Estimates, from a fitted model

Columns: ML-estimated fundamental band gap [eV]; ML-estimated incompressibility [GPa]; ML-estimated heat conductivity [W/(m K)]
HgS2 is 1.86 46.2 1.50
Sc7La4Br20 is 1.08 22.0 0.97
RbCl0.56F0.44 is 8.47 21.1 1.32
LiS is 2.21 31.8 2.45
Ti2In2WO10 is 3.33 184 3.74
Ga1.39Cu0.61S2.9 is 1.69 54 3.38
Ti2.9Hf0.1N4 is 1.00 260 5.2
EuGdO3 is 3.67 142 3.81
KGd2Li3Se5 is 2.40 38.3 1.22
K3DySb2 is 0.86 20.3 1.03
Ga5Ge0.98Sn0.02Pb4S12 is 2.32 37.7 0.81
Sr3SmGa3O9 (P63cm) is 4.64 102 2.34
Na2CdGe1.4Sn0.6Se6 is 2.21 22.7 0.75
SrHgSnSe4 is 2.06 32.4 0.52
ZnHf2(PO5)2 is 6.30 141 3.23
Fe1.59Ti0.41O3 is 1.93 186 5.6
Ba4Sb3S8Br is 2.07 31.3 0.70
Ba5CrSnSe2S8 is 1.30 40.6 0.68
LiCa3NbO6 is 4.23 101 1.88
Cs3Co0.2Fe1.8F9 is 2.98 21.3 1.26
SrGd2Se4 is 2.25 57 1.33
Ba2ScGaS5 is 2.87 51 1.14
GaSiSe3 is 2.15 37.7 2.20
Ge0.92Pb0.08O2 is 3.77 138 14.4